Estimated by a model fitted to DFT

1. ZnTe, interstitial Sn atom [+4], zinc-blende: ML-estimated r2SCAN hopping barrier for long-range diffusion 1.41 eV
2. ZrO2 (space group P42/nmc), interstitially diffusing Ge, q = 0, tetragonal: ML-estimated r2SCAN diffusion barrier 1.37 eV
3. rock-salt ZrN, Sc on the N site paired with a N vacancy: ML-predicted r2SCAN migration barrier 3.76 eV
4. MgO (space group Fm-3m), vacancy-mediated tellurium diffusion, rock-salt, on O's site, paired with a vacancy of O, charge 0: estimated r2SCAN long-range migration barrier 4.94 eV
5. HfO2, B interstitial carrying total charge -1, monoclinic: ML-r2SCAN activation energy for migration 1.8 eV
6. quartz-type GeO2, Cr(i) in charge state +1: ML-HSE06 migration barrier 0.32 eV
7. TaN (space group P-6m2), Hf(Ta) diffusing via V(Ta), WC-type: ML-r2SCAN migration barrier 4.18 eV
8. SiC, Ti_C bound to a nearest-neighbour C vacancy [0], 4H: estimated r2SCAN long-range migration barrier 5.42 eV
9. LaAlO3 (space group R-3c), +2 state of the Ge interstitial, rhombohedral: ML-r2SCAN diffusion barrier 1.62 eV
10. In2O3, diffusing Ge interstitials with charge +4, bixbyite: estimated r2SCAN migration barrier 1.48 eV
11. litharge-type SnO, Co(i) [+1]: ML-r2SCAN migration barrier 0.77 eV
12. Si2N2O (space group Cmc21), migration of interstitial P, orthorhombic, charge +5: surrogate HSE06 energy barrier for diffusion (excluding formation) 2.01 eV
13. Si3N4 (space group P63/m), diffusing As interstitials in the +3 charge state, β-phase: ML-predicted r2SCAN diffusion barrier 0.26 eV
14. Cu2O, interstitial Cr atoms, q = +1, cuprite: ML-estimated r2SCAN migration barrier 0.34 eV
15. θ-Al2O3, interstitially diffusing Ag with charge +2: surrogate HSE06 activation energy for migration 0.48 eV
16. ZnO (space group P63mc), Ge_Zn bound to a nearest-neighbour Zn vacancy carrying total charge -2, wurtzite: ML-estimated HSE06 migration barrier 1.46 eV
17. SiGe, ordered as zinc blende (the real alloy is random), O_int^-2: estimated r2SCAN rate-limiting migration barrier 1.85 eV
18. CdTe (space group F-43m), Sn migration by the vacancy mechanism, zinc-blende, on Cd's site, paired with a vacancy of Cd, charge -2: surrogate HSE06 rate-limiting migration barrier 1.65 eV
19. GaP, N(P) diffusing via V(P) with charge -1, zinc-blende: ML-estimated r2SCAN hopping barrier for long-range diffusion 2.67 eV
20. β-Ga2O3, +2 state of He_i: ML-r2SCAN rate-limiting migration barrier 0.85 eV
21. ZnSe (space group F-43m), Ta atom at an interstitial site with charge +3, zinc-blende: ML-estimated r2SCAN migration enthalpy 1.24 eV
22. silicon, Zr_i in charge state +2: ML-estimated r2SCAN long-range migration barrier 1.72 eV
23. TiO2 (space group P42/mnm), interstitial molybdenum diffusion, rutile, charge +6: ML-estimated r2SCAN migration energy 1.24 eV
24. fluorite CaF2, substitutional Nb on the Ca sublattice diffusing with a Ca vacancy, q = +1: estimated r2SCAN diffusion barrier 2.9 eV
25. zircon, ZrSiO4, interstitial C atom with charge +4: ML-estimated HSE06 migration enthalpy 1.78 eV
26. Y2O3 (space group Ia-3), Hf migration by the interstitial mechanism, bixbyite, charge +2: ML-estimated HSE06 migration energy 2.06 eV
27. GaAs (space group F-43m), Lu_Ga bound to a nearest-neighbour Ga vacancy in charge state -3, zinc-blende: estimated HSE06 migration barrier 2.18 eV
28. ZnS (space group F-43m), interstitial Ru diffusion, zinc-blende, charge 0: ML-predicted r2SCAN migration barrier 0.97 eV
29. Sc2O3, Ag atom at an interstitial site in charge state +2, bixbyite: ML-estimated r2SCAN migration barrier 1.64 eV
30. zinc-blende GaSb, interstitial Pd atom [+2]: estimated HSE06 energy barrier for diffusion (excluding formation) 0.57 eV
31. rutile SnO2, interstitial Nb in charge state +5: ML-HSE06 long-range migration barrier 1.12 eV
32. bcc Mo, N substituting Mo and migrating via a Mo vacancy: ML-predicted r2SCAN activation energy for migration 1.4 eV